These calculated values have been blurred a little, so none is exact

{"compound": "monoclinic hafnium oxide", "system": "substitutional lanthanum impurity at the hafnium site next to a substitutional tungsten impurity at the hafnium site", "method": "approximate HSE06", "binding energy of the complex (La_Hf′ + W_Hf^{••} → (La_Hf–W_Hf)^{•}, isolated defects minus complex) [eV]": 0.82}
{"compound": "m-zirconia", "system": "substitutional yttrium impurity at the zirconium site next to a hydrogen interstitial defect", "method": "approximate HSE06", "binding energy of the complex (Y_Zr′ + H_i′ → (Y_Zr–H_i)′′, isolated defects minus complex) [eV]": -0.37}